Estimates, from a fitted model

For each compound: ML-estimated c-axis length [Å]; ML-estimated θ_D [K]
GeCoO$_{2}$ (R-3m): 15.36 393
ZrGe$_{2}$Ni$_{2}$ (I4/mmm): 10.52 348
Tm$_{26}$Au$_{8}$In$_{9}$ (P4/mbm): 5.70 193
SmMn$_{2}$Ge$_{1.59}$Si$_{0.41}$ (I4/mmm): 11.25 364
Fe$_{2.98}$Co$_{0.3}$Sn$_{0.7}$ (P6$_{3}$/mmc): 5.57 330
Ir$_{0.9}$Sn$_{0.1}$O$_{2}$ (P4$_{2}$/mnm): 4.015 438
NdAgGe (P63mc): 5.94 284
CeBePO (P4/nmm): 9.32 419
Yb$_{2}$Ag (I4/mcm): 7.71 140
Ba$_{3}$Be$_{2}$Ti$_{3}$H$_{2}$O$_{12}$ (P4$_{2}$/n): 7.73 394
Co$_{3}$Sn$_{2}$S$_{1.88}$Se$_{0.12}$ (R-3m): 15.33 336
AlSb$_{3}$Pd$_{2}$ (P-4m2): 8.23 238
YFeSi$_{3}$ (I4mm): 10.08 477
EuBi (I4$_{1}$/acd): 9.30 145
NaLi$_{3}$Mo$_{2}$O$_{8}$ (P-3m1): 6.95 410
YCoSi (P4/nmm): 5.58 404
Ca$_{4}$Pt (P4/nbm): 8.81 206
HoN$_{2}$Zn$_{2}$ (P4/mbm): 6.21 438
FeH$_{3}$CSO$_{7}$ (P4$_{1}$): 11.15 408
CuSn2 (I41/amd): 8.80 231
Sc$_{6}$CoSe$_{2}$ (P-62m): 3.590 313
Ce$_{2}$Ga$_{15}$Ge$_{2}$ (R-3m): 17.83 263
Lu$_{0.84}$Tm$_{0.16}$VO$_{4}$ (I4$_{1}$/amd): 6.49 409
RbBrCl$_{6}$ (R-3): 10.84 139
Ge$_{1.01}$Se$_{0.9}$S$_{0.1}$ (R3m): 17.93 230
CeFeSb$_{3}$ (I4mm): 8.41 232
PtAs$_{0.4}$P$_{0.6}$ (P6$_{3}$/mmc): 8.00 218
Ca$_{0.25}$Eu$_{0.75}$Cu$_{1.75}$P$_{2}$ (I4/mmm): 12.26 296
Y0.5Ti0.942Fe1.402Mo0.156 (P63/mmc): 7.68 374
BaCuO2 (P3121): 5.71 310
Zn$_{0.97}$Sc$_{0.03}$O (P6$_{3}$mc): 6.55 428
Mg$_{0.86}$Pd$_{0.14}$ (P6$_{3}$/mmc): 7.24 340